Au2Ga on Ge(001) | ML-r2SCAN with HSE06 band edges (remark: this method failed a lab check) | Schottky barrier to the conduction band 0.68 eV
β-(Al0.625Ga0.375)2O3/β-Ga2O3 heterojunction grown on β-Al1.5Ga0.5O3(001) | an ML model of a dielectric-dependent hybrid + SOC (remark: this method failed a lab check) | valence-band offset (β-Al1.25Ga0.75O3 minus β-Ga2O3) -0.21 eV
YAgSi [P-62m], neutral Ag vacancy, Ag-rich | ML-r2SCAN | defect formation enthalpy ΔH_f 1.45 eV
MnIr(101) grown on RuP2(010) | ML-r2SCAN+rVV10 (remark: this method failed a lab check) | work of interfacial separation 3.28 J m-2
CoGaAl [I4/mmm], neutral Co vacancy, Co-rich | ML-r2SCAN | defect formation enthalpy ΔH_f 1.08 eV
Ba2CdS3 [No. 9], interstitial cadmium (Cd_i) diffusion, ion charge: 2, path: the easiest | ML-r2SCAN+rVV10 on a learned potential's paths | E_m 0.49 eV
SnSe2 monolayer contacted by Td-WTe2 | ML-r2SCAN+rVV10 | unrelaxed W_sep 0.25 J m-2
Re/6H-SiC(0001) Schottky junction | ML-r2SCAN with HSE06 band edges (remark: this method failed a lab check) | Schottky barrier to the conduction band 1.26 eV
C4H6DyFO6 [No. 12], (001) facet, from the bulk band edges | ML-HSE06 (remark: 4f levels left out) | ionisation energy 8.12 eV
DyIr3Be2 [No. 191], (10-11) facet | ML-r2SCAN | surface energy γ 2.22 J m-2
Mo2GeC [No. 194] | ML-r2SCAN | ρ(300 K) 40.0 uOhm cm
Sm3MgNb3Ga11Ru10 [No. 65] | ML-r2SCAN | plasma energy ħω_p (r2SCAN) 2.58 eV
LiIr(SO4)2 [C2/m] | ML-HSE06 | ΔE_f -1.34 eV atom⁻¹
Sm3Zr2SbS4O22 [No. 148], interstitial phosphorus atom | an ML model of the study of a defect (r2SCAN, against HSE06's band edges) (remark: further charges may be stable) | E_form (mid-gap Fermi level, growth conditions favoring the defect) 5.67 eV
non-crystalline silicon lanthanum oxynitride (Si0.71La0.29O1.304N0.368) | ML-r2SCAN+rVV10 (remark: a learned potential made the glass) | modulus of elasticity in tension 92 GPa
BiSb7Se12 [No. 12], selenium-site nitrogen | ML-HSE06 (remark: further charges may be stable) | (0/−) charge transition level above the VBM 0.00 eV
Sm6Sc5Ni3Sn15 [No. 12], (111) facet | ML-r2SCAN | electron work function 3.82 eV
Cs2MgSnO4 [No. 82], (100) facet | ML-r2SCAN | ionisation energy 4.78 eV
HfZnGaAl [No. 65], (201) facet | ML-r2SCAN | ΔE_ads(OH) at the r²SCAN level -1.59 eV
Y4MgCO8 [P-1], N on O's site | ML-r2SCAN with HSE06 band edges (remark: further charges may be stable) | (0/−) charge transition level above the VBM 1.80 eV
In(110) grown on Fe3C(110), lattice match 2 | ML-r2SCAN+rVV10 (remark: this method failed a lab check) | work of interfacial separation 2.31 J m-2
PtS2 monolayer contacted by WSi2(110) | ML-r2SCAN+rVV10 | unrelaxed W_sep 1.43 J m-2
non-crystalline Te0.67W0.16Bi0.13Si0.04O2.1 | ML-r2SCAN with HSE06's shift (remark: a learned potential made the glass; this method failed a lab check) | predicted optical gap E_opt from Tauc extrapolation 3.60 eV
BeS(111)B grown on Te2O5(100) | ML-r2SCAN+rVV10 (remark: this method failed a lab check) | work of interfacial separation 1.76 J m-2
LaInO3/BaSn0.5Ge0.5O3 heterojunction grown on PbSnO3(001) | an ML model of a dielectric-dependent hybrid + SOC (remark: this method failed a lab check) | conduction-band offset (BaSn0.5Ge0.5O3 minus LaInO3) -3.28 eV
FeS [P63/mmc] | ML-r2SCAN | ρ(300 K) 61 uOhm cm
amorphous Ti55As45 oxynitride with 24% N | ML-r2SCAN (remark: a learned potential made the glass) | form. energy -1.98 eV atom⁻¹
Np2S3 [P-4m2], (112) surface | ML-r2SCAN | surface energy γ 0.77 J m-2
Cu3UTe2Se2 [Cmm2] | ML-r2SCAN | static dielectric constant κ 12.9
amorphous SiO2/HfO2 gate stack with 75% Ac–25% Te oxide dipole layer | ML-r2SCAN (remark: a learned potential made the glass; this method failed a lab check; the HfO2 is largely crystalline) | ΔV_th -0.653 V
SnO monolayer contacted by Pd(100) | ML-r2SCAN+rVV10 | unrelaxed W_sep 2.52 J m-2
PbIn2CrF6 [P-1] | ML-r2SCAN+U | hole effective mass m_h* 6.5 m_e